Br6GeRbSb [P312] by ML-HSE → predicted bandgap energy 3.31 eV
non-crystalline Hf–Al–Si–O–N (25.7 at.% Hf, 7.7 at.% Al, 5 at.% Si, 39.5 at.% O and 22.2 at.% N) by ML-r2SCAN+rVV10 (remark: a learned potential made the glass) → modulus of elasticity in tension 160 GPa